Surrogate-model predictions

compound; space group; case; method; remark; result
C; Fd-3m; N on C's site next to interstitial Fe; ML-estimated HSE06; -; binding energy (positive if they attract) (N_C(0) + Fe_i(0) → N_C–Fe_i(0)) 2.81 eV
4H-SiC; P63mc; As on C's site next to Te on Si's site; surrogate HSE06; shallow levels aren't counted; transition level above valence band (+1/0) 3.04 eV
h-BN; -; defect pair of a nitrogen vacancy and a lanthanum atom occupying a boron lattice site; ML-HSE06; -; binding energy (positive if they attract) (La_B(0) + v_N(0) → La_B–v_N(0)) 4.32 eV
rutile SnO₂; P4₂/mnm; defect pair of an interstitial nitrogen atom and a silicon atom occupying a tin lattice site; ML-estimated HSE06; shallow levels aren't counted; transition level above valence band (0/-1) 2.63 eV
α-Al₂O₃; -; defect pair of an interstitial lithium atom and a sulfur atom occupying an oxygen lattice site; ML-HSE06; shallow levels aren't counted; transition level above valence band (+5/+3) 0.21 eV
diamond-cubic Ge; Fd-3m; S on Ge's site next to interstitial C; ML-estimated HSE06; -; binding energy (positive if they attract) (Fermi level at mid-gap) 2.07 eV
wurtzite GaN; P6₃mc; defect pair of an interstitial lithium atom and a selenium atom occupying a nitrogen lattice site; surrogate HSE06; -; binding energy (positive if they attract) (Se_N(+1) + Li_i(+1) → Se_N–Li_i(+2)) -0.35 eV
MoS2; P63/mmc; vanadium migration by the interstitial mechanism, bulk 2H, charge +2; ML-estimated r²SCAN; -; migration barrier 1.41 eV
monoclinic HfO2; P21/c; La on Hf's site next to interstitial F; surrogate HSE06; -; binding energy (positive if they attract) (La_Hf(0) + F_i(+1) → La_Hf–F_i(+1)) 1.68 eV
monoclinic ZrO₂; P2₁/c; defect pair of a native oxygen interstitial and an arsenic atom occupying a zirconium lattice site; estimated HSE06; shallow levels aren't counted; transition level above valence band (+2/+1) 0.92 eV
AlN; P6₃mc; manganese hopping between interstitial positions, wurtzite, triply positive; ML-HSE06; -; migration barrier 2.23 eV
anatase TiO₂; -; defect pair of an interstitial lithium atom and an yttrium atom occupying a titanium lattice site; estimated HSE06; -; binding energy (positive if they attract) (Y_Ti(0) + Li_i(+1) → Y_Ti–Li_i(+1)) 0.01 eV
Ga2O3; C2/m; Mo migration by the interstitial mechanism, β-phase, charge 0; estimated HSE06; -; migration barrier 1.06 eV
Ag; Fm-3m; Lu migration by the vacancy mechanism, fcc, on Ag's site, paired with a vacancy of Ag; ML-predicted r²SCAN; -; migration barrier 0.83 eV
alpha-quartz SiO₂; -; defect pair of an interstitial nitrogen atom and a carbon atom occupying a silicon lattice site; ML-HSE06; -; binding energy (positive if they attract) (Fermi level at the valence band's top) 1.08 eV
wurtzite BeO; P6₃mc; defect pair of a zinc atom occupying a beryllium lattice site and a calcium atom occupying a beryllium lattice site; ML-estimated HSE06; shallow levels aren't counted; transition level below conduction band (+1/0) 8.04 eV
HfSiO4; I41/amd; P on Si's site next to interstitial N; surrogate HSE06; shallow levels aren't counted; transition level below conduction band (+4/+3) 6.76 eV
HfZrO₄; Pc; defect pair of a hafnium vacancy and an indium atom occupying a hafnium lattice site, compositionally ordered alloy; ML-estimated HSE06; shallow levels aren't counted; transition level above valence band (-2/-3) 1.94 eV
2H-WSe₂; -; defect pair of a silicon atom occupying a selenium lattice site and a magnesium atom occupying a tungsten lattice site; surrogate HSE06; shallow levels aren't counted; transition level above valence band (+1/0) 0.15 eV
tungstenite (WS₂); P6₃/mmc; defect pair of a rhenium atom occupying a tungsten lattice site and a gallium atom occupying a tungsten lattice site; surrogate HSE06; -; binding energy (positive if they attract) (Ga_W(-2) + Re_W(+1) → Ga_W–Re_W(-1)) 1.01 eV
InGaZnO4; P2/m; Li on Zn's site next to Lu on Zn's site, an ordered alloy; estimated HSE06; shallow levels aren't counted; transition level below conduction band (+1/0) 2.72 eV
zinc-blende InP; -; defect pair of a phosphorus vacancy and an oxygen atom occupying a phosphorus lattice site; ML-estimated HSE06; shallow levels aren't counted; transition level below conduction band (+2/0) 0.61 eV
ZnTe; F-43m; Be migration by the interstitial mechanism, zinc-blende, charge +2; estimated r²SCAN; -; migration barrier 0.55 eV
B4 ZnO; -; defect pair of an interstitial fluorine atom and a zinc-on-oxygen antisite defect; ML-HSE06; -; binding energy (positive if they attract) (Zn_O(+2) + F_i(-1) → Zn_O–F_i(+1)) 1.91 eV